Estimated by a model fitted to DFT

Cu (100) grown on MoB2 (10-11)
functional: surrogate r2SCAN+rVV10
ideal work of separation (W_sep): 4.01 J/m^2